Machine-learning estimates, not calculations

Q: What does estimated r2SCAN+rVV10 give for CaSb₂O₆ (10-12) (P-31m)/HfO₂ (100) (Pca2₁)?
A: The interfacial work of separation is 2.11 J m⁻².

Task: estimate the estimated r2SCAN+rVV10 result for In₆WO₁₂ (11-20) (R-3)/CaGe₂O₅ (010) (P-1).
Answer: interfacial work of separation 0.81 J m⁻²

Task: estimate the estimated r2SCAN+rVV10 result for ScRh₃ (111) (Pm-3m)/NbSi₂ (0001) (P6₂22).
Answer: interfacial work of separation 4.84 J m⁻²

Task: estimate the estimated r2SCAN+rVV10 result for ZrGe₂ (010) (Cmcm)/ThRh₃ (110) (Pm-3m).
Answer: interfacial work of separation 4.1 J m⁻²